# ML estimates for known or invented materials

orthorhombic Ag(H₂Se)(SeH) (P222₁, orthorhombic) by ML-r2SCAN+rVV10 → ΔH_f -0.06 eV/atom
Li2Ga2SiC3 (R3), (11-20) surface by ML-r2SCAN+rVV10 → ionization potential (IP) 3.87 eV
SiMgYScOx glass (Si:Mg:Y:Sc = 58:16:16:10) by an ML model of a learned potential → density ρ 3.01 g/cm3
Ni3Mg (Pmmn) by ML-DFT (PBEsol) → compression modulus 159 GPa
monoclinic Ba₃Al₂P₄ (barium aluminum phosphide) (C2/c, monoclinic), La(Ba) center by ML-r2SCAN with HSE06 band edges (remark: further charges may be stable) → (0/−) acceptor level above the valence band 1.88 eV
monoclinic Tl₂Cr₂USe₆ (thallium chromium uranium selenide) (C2/m, monoclinic), T/K = 300 by ML-r2SCAN+rVV10 → isotopically pure κ_ph 1.22 W/mK
amorphous Si46Ta38Mg16 oxynitride with 37% N by an ML model of a learned potential → density ρ 5.08 g/cm3
Fm3̄m NaBr(110) on top of P3̄1m Ta₂N(112̄1̄) by ML-r2SCAN+rVV10 (remark: this method failed a lab check) → ideal work of separation 0.84 J m⁻²
3C-SiC covered by a-Ge₀.₉Zn₀.₁O₁.₉ by ML-r2SCAN with hybrid band edges (remark: a learned potential made the glass; this method failed a lab check) → electron tunneling barrier 0.61 eV
rhombohedral SrZr₄(PO₄)₆ (R3̄, rhombohedral), Ni(Sr) center by ML-DD-RSH-CAM (remark: further charges may be stable) → (0/−) acceptor level above the valence band 6.16 eV
ZnAlON (Pmc21), In on Zn's site by ML-r2SCAN with HSE06 band edges (remark: further charges may be stable) → (+/0) donor level above the valence band 3.37 eV
orthorhombic BiMg₂VO₆ (bismuth magnesium vanadium oxide) (Cmcm, orthorhombic), (130) slab by ML-r2SCAN meta-GGA → ionization potential (IP) 6.26 eV
CaMg2Al2N4 (Cm) by ML-r2SCAN meta-GGA (remark: without LO-TO splitting) → ω_max(Γ) 785 1/cm
I4/mmm TiGa₃(001)/R3̄m Sb₂Te₂Se(0001) by ML-r2SCAN+rVV10 with HSE06 band edges (remark: this method failed a lab check) → electron injection barrier -0.31 eV
P4̄m2 InGaP₂(100) [zincblende (110)] on top of Pnma AlO₂H(100), lattice match 2 by ML-r2SCAN+rVV10 (remark: this method failed a lab check) → ideal work of separation 0.37 J m⁻²
Nb6C5 on AlGaN2(000-1) by ML-r2SCAN with HSE06 band edges (remark: this method failed a lab check) → electron injection barrier 1.86 eV
orthorhombic Cd₈Te₄Se₃S (Pna2₁, orthorhombic), T/K = 300 by ML-r2SCAN+rVV10 → isotopically pure κ_ph 2.86 W/mK
orthorhombic InWN₃ (indium tungsten nitride) (Pna2₁, orthorhombic), (120) slab by ML-r2SCAN meta-GGA → ionization potential (IP) 5.75 eV
NaBaSr2Sc2GaAs2O5 (Cmme), (101) surface by ML-r2SCAN meta-GGA → ionization potential (IP) 3.12 eV
monoclinic Li(NH₃)B₃H₈ (Cc, monoclinic) by ML-r2SCAN and r2SCAN+rVV10 → high-frequency dielectric constant 2.29
monoclinic C₁₂H₁₁FO₃Cl₂ (P2₁, monoclinic) by ML-HSE06 hybrid DFT → estimated band-gap energy 4.63 eV
PbMg8Cd7O16 (P-1), (1-11) surface, from the bulk band edges by ML-HSE06 hybrid DFT → ionization potential (IP) 4.56 eV
Tc3Al5B (Cmcm) by ML-r2SCAN meta-GGA → estimated band-gap energy 0.00 eV
Tl/Ge(110) contact by ML-r2SCAN with HSE06 band edges (remark: this method failed a lab check) → electron injection barrier 0.66 eV